Values estimated by a neural network for real and hypothetical materials

With ML-r²SCAN+rVV10, we obtain for TlTb₄Te₃ in No. 13 a formation energy from the elements of -1.32 eV/atom.